## amorphous Si28.6B7.2Sc4.4O29.9N29.9
ML-r2SCAN+rVV10 results
remark: a learned potential made the glass
density: 2.71 g/cm³

## amorphous P53Ta47 oxide
ML-r2SCAN+rVV10 results
remark: a learned potential made the glass
density: 4.88 g/cm³